Within ML-r²SCAN+U shifted to the HSE06 gap, Ba3Ti3Cu2O10 (Pmma) is found to have a direct absorption onset at α = 1 μm⁻¹ of 2.8 eV.